Estimates for ideal, clean interfaces

formula; functional; remark; work per unit area to separate the interface into two free surfaces [J/m²]
Co₂AlSi₂(01-11) [P-3m1] on top of SrWO₄(101) [I4₁/a]; ML-predicted r2SCAN+rVV10; this method failed a lab check: work of separation; 0.7
TiRe(110) [Pm-3m] on top of Nb₂GaC(10-10) [P6₃/mmc]; ML-predicted r2SCAN+rVV10; -; 3.54
VN(100) [Fm-3m] on top of Ge₄As₂Te₇(0001) [R-3m]; ML-predicted r2SCAN+rVV10; this method failed a lab check: work of separation; 0.66
F-43m SiC(111)B on P213 FeSi(100); ML-predicted r2SCAN+rVV10; -; 3.68